Surrogate-model predictions

With ML-predicted HSE06, we obtain for diffusion of interstitial titanium in ZrO₂ (P4₂/nmc, No. 137) (tetragonal, charge state +1) a migration barrier of 2.17 eV.
Calculations on diffusion of interstitial cadmium in LiTaO₃ (R3c, No. 161) (rhombohedral, charge state +2) with estimated r2SCAN yield a migration barrier of 1.55 eV.
With ML-estimated r2SCAN, we obtain for diffusion of interstitial iodine in HfSiO₄ (I4₁/amd, No. 141) (zircon-type, charge state +1) a migration barrier of 0.35 eV.
With ML-r2SCAN, we obtain for diffusion of interstitial copper in C (Fd3̄m, No. 227) (diamond-cubic, charge state -1) a migration barrier of 4.45 eV.